Task: estimate the ML-r2SCAN result for HfO2 with a Cd3Sr metal gate (remark: a learned potential made the glass; this method failed a lab check).
Answer: effective work function 3.3 eV

Q: What does ML-r2SCAN give for RuV on amorphous ZrO2 (remark: a learned potential made the glass; this method failed a lab check)?
A: The effective work function is 4.1 eV.

Q: What does ML-r2SCAN give for HfO2 with a crystalline CrTc metal gate (remark: a learned potential made the glass; this method failed a lab check)?
A: The effective work function is 4.2 eV.

Task: estimate the ML-r2SCAN result for Au3In on amorphous HfSiO4 (remark: a learned potential made the glass; this method failed a lab check).
Answer: effective work function 4.5 eV

Task: estimate the ML-r2SCAN result for HfO2 with a largely disordered Zr3Os metal gate (remark: a learned potential made the glass; this method failed a lab check).
Answer: effective work function 3.6 eV

Q: What does ML-r2SCAN give for HfO2 with a largely disordered CdNi metal gate, interfacial oxygen 4.5 nm⁻² (remark: a learned potential made the glass; this method failed a lab check)?
A: The effective work function is 4.9 eV.

Q: What does ML-r2SCAN give for crystalline AgTi on amorphous ZrO2 with 7 O/nm² between them (remark: a learned potential made the glass; this method failed a lab check)?
A: The effective work function is 3.8 eV.

Task: estimate the ML-r2SCAN result for HfO2 with a crystalline Pt3Hf metal gate, interfacial oxygen 4.5 nm⁻² (remark: a learned potential made the glass; this method failed a lab check).
Answer: effective work function 5.0 eV

Task: estimate the ML-r2SCAN result for crystalline PtZn on amorphous Al2O3 (remark: a learned potential made the glass; this method failed a lab check).
Answer: effective work function 4.8 eV

Task: estimate the ML-r2SCAN result for ZrO2 with a ZrV metal gate (remark: a learned potential made the glass; this method failed a lab check).
Answer: effective work function 3.7 eV

Q: What does ML-r2SCAN give for crystalline Zr3WN4 on amorphous Al2O3 with 2 O/nm² between them (remark: a learned potential made the glass; this method failed a lab check)?
A: The effective work function is 3.8 eV.

Q: What does ML-r2SCAN give for largely disordered CaMg on amorphous ZrO2 (remark: a learned potential made the glass; this method failed a lab check)?
A: The effective work function is 3.4 eV.

Task: estimate the ML-r2SCAN result for HfO2 with a CdMg metal gate (remark: a learned potential made the glass; this method failed a lab check).
Answer: effective work function 3.3 eV

Task: estimate the ML-r2SCAN result for crystalline Al3MoN4 on amorphous Al2O3 with 2 O/nm² between them (remark: a learned potential made the glass; this method failed a lab check).
Answer: effective work function 3.9 eV

Q: What does ML-r2SCAN give for HfSiO4 with a CrPt metal gate (remark: a learned potential made the glass; this method failed a lab check)?
A: The effective work function is 4.7 eV.

Q: What does ML-r2SCAN give for Lu3Pt on amorphous Al2O3 with 7 O/nm² between them (remark: a learned potential made the glass; this method failed a lab check)?
A: The effective work function is 3.3 eV.

Task: estimate the ML-r2SCAN result for crystalline TiZrN2 on amorphous Al2O3 (remark: a learned potential made the glass; this method failed a lab check).
Answer: effective work function 3.2 eV

Task: estimate the ML-r2SCAN result for Al2O3 with a crystalline AlRu metal gate, interfacial oxygen 7 nm⁻² (remark: a learned potential made the glass; this method failed a lab check).
Answer: effective work function 4.6 eV

Q: What does ML-r2SCAN give for HfO2 with a Tc3Ag metal gate (remark: a learned potential made the glass; this method failed a lab check)?
A: The effective work function is 4.0 eV.

Q: What does ML-r2SCAN give for Al2O3 with a crystalline V3ZrN4 metal gate (remark: a learned potential made the glass; this method failed a lab check)?
A: The effective work function is 3.5 eV.

Task: estimate the ML-r2SCAN result for SiO2 with a Mg3Ba metal gate (remark: a learned potential made the glass; this method failed a lab check).
Answer: effective work function 2.9 eV

Task: estimate the ML-r2SCAN result for HfO2 with a FeSc metal gate (remark: a learned potential made the glass; this method failed a lab check).
Answer: effective work function 3.3 eV

Task: estimate the ML-r2SCAN result for SiO2 with a Re3Ir metal gate (remark: a learned potential made the glass; this method failed a lab check).
Answer: effective work function 4.5 eV

Q: What does ML-r2SCAN give for Al2O3 with a crystalline Mo3ZrN4 metal gate (remark: a learned potential made the glass; this method failed a lab check)?
A: The effective work function is 3.4 eV.

Q: What does ML-r2SCAN give for Al2O3 with a ZrW metal gate (remark: a learned potential made the glass; this method failed a lab check)?
A: The effective work function is 3.7 eV.

Q: What does ML-r2SCAN give for HfO2 with an IrW metal gate, interfacial oxygen 2 nm⁻² (remark: a learned potential made the glass; this method failed a lab check)?
A: The effective work function is 4.5 eV.

Q: What does ML-r2SCAN give for HfSiO4 with a TiW metal gate (remark: a learned potential made the glass; this method failed a lab check)?
A: The effective work function is 4.0 eV.

Task: estimate the ML-r2SCAN result for Al2O3 with a crystalline MgTaN2 metal gate, interfacial oxygen 4.5 nm⁻² (remark: a learned potential made the glass; this method failed a lab check).
Answer: effective work function 4.5 eV

Q: What does ML-r2SCAN give for Al2O3 with an Ir3Al metal gate (remark: a learned potential made the glass; this method failed a lab check)?
A: The effective work function is 4.6 eV.

Task: estimate the ML-r2SCAN result for ZrO2 with a TiZn metal gate (remark: a learned potential made the glass; this method failed a lab check).
Answer: effective work function 3.9 eV

Q: What does ML-r2SCAN give for SiO2 with a Zn3Ta metal gate (remark: a learned potential made the glass; this method failed a lab check)?
A: The effective work function is 4.0 eV.

Task: estimate the ML-r2SCAN result for SiO2 with an AgW metal gate (remark: a learned potential made the glass; this method failed a lab check).
Answer: effective work function 3.9 eV